a-Te0.59Ta0.41O2.205 by ML-r2SCAN+rVV10 (remark: a learned potential made the glass) → mean bond distance 1.958 Å
a-TiAlCaSiOxNy (Ti:Al:Ca:Si = 47:28:19:6, O:N = 55:45) by ML-r2SCAN+rVV10 (remark: a learned potential made the glass) → mean bond distance 2.052 Å
a-Bi0.19C0.62N0.12H0.07 (2.925 g/cm3) by ML-r2SCAN+rVV10 (remark: a learned potential made the glass) → mean bond distance 1.836 Å
a-Zn0.59Ge0.27Si0.14O1.41 by ML-r2SCAN+rVV10 (remark: a learned potential made the glass) → mean bond distance 1.886 Å
amorphous Si25B75 by ML-r2SCAN+rVV10 (remark: a learned potential made the glass) → mean bond distance 2.043 Å
a-Sb0.4Te0.27Se0.33 by ML-r2SCAN+rVV10 (remark: a learned potential made the glass) → mean bond distance 2.763 Å
a-La0.44Bi0.43Pb0.13O1.435 by ML-r2SCAN+rVV10 (remark: a learned potential made the glass) → mean bond distance 2.354 Å
a-Bi0.56Nb0.44O1.94 by ML-r2SCAN+rVV10 (remark: a learned potential made the glass) → mean bond distance 2.167 Å
amorphous Fe0.44Co0.22La0.16B0.18 alloy by ML-r2SCAN (remark: a learned potential made the glass) → mean bond distance 2.668 Å
a-W0.67Hf0.33O2.67 by ML-r2SCAN+rVV10 (remark: a learned potential made the glass) → mean bond distance 1.934 Å
a-Ge0.51Sb0.27Se0.22 by ML-r2SCAN+rVV10 (remark: a learned potential made the glass) → mean bond distance 2.583 Å
amorphous Zr0.4Ni0.32Ta0.28 alloy by ML-r2SCAN (remark: a learned potential made the glass) → mean bond distance 2.938 Å
a-Ag0.05Si0.13Te0.82 by ML-r2SCAN+rVV10 (remark: a learned potential made the glass) → mean bond distance 2.746 Å
a-Ge0.31Sb0.22Te0.47 by ML-r2SCAN+rVV10 (remark: a learned potential made the glass) → mean bond distance 2.769 Å
a-Pb0.44Ga0.43Te0.13O1.345 by ML-r2SCAN+rVV10 (remark: a learned potential made the glass) → mean bond distance 2.148 Å
a-Ge0.07Sb0.32Te0.29Se0.32 by ML-r2SCAN+rVV10 (remark: a learned potential made the glass) → mean bond distance 2.714 Å
a-Si0.73Ge0.24La0.03O1.985 by ML-r2SCAN+rVV10 (remark: a learned potential made the glass) → mean bond distance 1.686 Å
a-Ta0.97Si0.03O2.485 by ML-r2SCAN+rVV10 (remark: a learned potential made the glass) → mean bond distance 1.947 Å
amorphous Sb50Ge11Se27Te12 by ML-r2SCAN+rVV10 (remark: a learned potential made the glass) → mean bond distance 2.743 Å
a-SiZrOxNy (Si:Zr = 68:32, O:N = 35:65) by ML-r2SCAN+rVV10 (remark: a learned potential made the glass) → mean bond distance 1.905 Å
amorphous Mg55Si45 oxynitride with 21% N by ML-r2SCAN+rVV10 (remark: a learned potential made the glass) → mean bond distance 1.893 Å
a-Si0.58N0.3O0.12 (1.941 g/cm3) by ML-r2SCAN+rVV10 (remark: a learned potential made the glass) → mean bond distance 1.955 Å
a-HfSiMgAlOxNy (Hf:Si:Mg:Al = 69:17:9:5, O:N = 50:50) by ML-r2SCAN+rVV10 (remark: a learned potential made the glass) → mean bond distance 2.065 Å
a-HfSrZrOxNy (Hf:Sr:Zr = 72:17:11, O:N = 83:17) by ML-r2SCAN+rVV10 (remark: a learned potential made the glass) → mean bond distance 2.210 Å
amorphous Ti50Hf30Nb20 oxide by ML-r2SCAN+rVV10 (remark: a learned potential made the glass) → mean bond distance 2.002 Å
a-In0.64Y0.23P0.13O1.63 by ML-r2SCAN+rVV10 (remark: a learned potential made the glass) → mean bond distance 2.139 Å
a-HfOxNy (O:N = 91:9) by ML-r2SCAN+rVV10 (remark: a learned potential made the glass) → mean bond distance 2.115 Å
amorphous In41Al38Hf21 oxynitride with 70% N by ML-r2SCAN+rVV10 (remark: a learned potential made the glass) → mean bond distance 2.124 Å
a-SiMgOxNy (Si:Mg = 90:10, O:N = 55:45) by ML-r2SCAN+rVV10 (remark: a learned potential made the glass) → mean bond distance 1.731 Å
a-Hf0.89Lu0.05Sr0.06O1.915 by ML-r2SCAN+rVV10 (remark: a learned potential made the glass) → mean bond distance 2.148 Å
a-Bi0.15Ag0.06Ge0.05Si0.74 by ML-r2SCAN+rVV10 (remark: a learned potential made the glass) → mean bond distance 2.558 Å
a-In0.22Si0.12As0.09Se0.57 by ML-r2SCAN+rVV10 (remark: a learned potential made the glass) → mean bond distance 2.537 Å